Estimates for ideal, clean interfaces

According to surrogate r2SCAN+rVV10, Fm-3m CeO2(111) on Fm-3m Cs2TeCl6(111) has an interfacial work of separation of 0.35 J/m².